* W(110) on a SnO$_2$(101) substrate: ML-r2SCAN+rVV10 with HSE06 band edges electron Schottky barrier -0.3 eV
* Rh(001) on an YVO$_4$(110) substrate: ML-r2SCAN+rVV10 with HSE06 band edges electron Schottky barrier 0.7 eV
* Ca(001) on LaScO3(001) (orthorhombic perovskite structure): ML-r2SCAN+rVV10 with HSE06 band edges electron Schottky barrier 1.3 eV
* Fe(110) on an Y$_2$Si$_2$O$_7$(111) substrate: ML-r2SCAN+rVV10 with HSE06 band edges electron Schottky barrier 2.2 eV
* Bi(0001) on a Sc$_2$Si$_2$O$_7$(110) substrate: ML-r2SCAN+rVV10 with HSE06 band edges electron Schottky barrier 2.1 eV
* Zn(0001) on HfO2(111) (baddeleyite structure): ML-r2SCAN+rVV10 with HSE06 band edges electron Schottky barrier 1.5 eV
* Pt(001) on WO3(010) (monoclinic tungsten trioxide structure): ML-r2SCAN+rVV10 with HSE06 band edges electron Schottky barrier 0.1 eV
* Fe(110) on a Mg-terminated KMgF$_3$(001) substrate: ML-r2SCAN+rVV10 with HSE06 band edges electron Schottky barrier 4.2 eV
* Al(111) on ZrO2(210) (polar orthorhombic hafnia structure): ML-r2SCAN+rVV10 with HSE06 band edges electron Schottky barrier 1.3 eV
* Ru(0001) on an α-cristobalite-type SiO$_2$(101) substrate: ML-r2SCAN+rVV10 with HSE06 band edges electron Schottky barrier 3.7 eV
* Ir(001) on a LaAlO$_3$(10$\bar{1}$4) substrate: ML-r2SCAN+rVV10 with HSE06 band edges electron Schottky barrier 2.2 eV
* Os(0001) on a Nb$_2$O$_5$(100) substrate: ML-r2SCAN+rVV10 with HSE06 band edges electron Schottky barrier 0.9 eV
* CuPd(110) on a CaO(001) substrate: ML-r2SCAN+rVV10 with HSE06 band edges electron Schottky barrier 3.0 eV
* Na(110) on an AlN(11$\bar{2}$0) substrate: ML-r2SCAN+rVV10 with HSE06 band edges electron Schottky barrier 2.3 eV
* Pt$_3$Sn(111) on an YF$_3$(001) substrate: ML-r2SCAN+rVV10 with HSE06 band edges electron Schottky barrier 5.0 eV
* Bi(0001) on a LaAlO$_3$(10$\bar{1}$0) substrate: ML-r2SCAN+rVV10 with HSE06 band edges electron Schottky barrier 2.0 eV
* Cu$_3$Au(111) on a Hf-terminated SrHfO$_3$(010) substrate: ML-r2SCAN+rVV10 with HSE06 band edges electron Schottky barrier 2.7 eV
* RuAl(110) on an Y$_2$SiO$_5$(001) substrate: ML-r2SCAN+rVV10 with HSE06 band edges electron Schottky barrier 3.2 eV
* Ir(111) on a BaF$_2$(110) substrate: ML-r2SCAN+rVV10 with HSE06 band edges electron Schottky barrier 4.6 eV
* Ta(110) on WO3(010) (monoclinic tungsten trioxide structure): ML-r2SCAN+rVV10 with HSE06 band edges electron Schottky barrier -0.2 eV
* Sb(0001) on a ZnGa$_2$O$_4$(001) substrate: ML-r2SCAN+rVV10 with HSE06 band edges electron Schottky barrier 1.3 eV
* Cd(0001) on a BeO(10$\bar{1}$0) substrate: ML-r2SCAN+rVV10 with HSE06 band edges electron Schottky barrier 4.8 eV
* Sb(0001) on a La-terminated La$_2$SiO$_5$(010) substrate: ML-r2SCAN+rVV10 with HSE06 band edges electron Schottky barrier 3.1 eV
* Au(001) on a La$_2$SiO$_5$($\bar{1}$01) substrate: ML-r2SCAN+rVV10 with HSE06 band edges electron Schottky barrier 3.5 eV
* Cd(0001) on KBr(001) (rock salt structure): ML-r2SCAN+rVV10 with HSE06 band edges electron Schottky barrier 2.4 eV
* Ir(001) on a WO$_3$(001) substrate: ML-r2SCAN+rVV10 with HSE06 band edges electron Schottky barrier 0.3 eV
* TiN(001) on a SrMoO$_4$(112) substrate: ML-r2SCAN+rVV10 with HSE06 band edges electron Schottky barrier 0.5 eV
* Bi(0001) on an AlN(10$\bar{1}$0) substrate: ML-r2SCAN+rVV10 with HSE06 band edges electron Schottky barrier 3.2 eV
* Co(0001) on LaGaO3(120) (orthorhombic perovskite structure): ML-r2SCAN+rVV10 with HSE06 band edges electron Schottky barrier 2.4 eV
* Pd(001) on a Ta$_3$N$_5$(110) substrate: ML-r2SCAN+rVV10 with HSE06 band edges electron Schottky barrier 0.8 eV
* Tl(0001) on a corundum-type Ga$_2$O$_3$(01$\bar{1}$2) substrate: ML-r2SCAN+rVV10 with HSE06 band edges electron Schottky barrier 1.0 eV
* Os(0001) on a ZnAl$_2$O$_4$(001) substrate: ML-r2SCAN+rVV10 with HSE06 band edges electron Schottky barrier 2.9 eV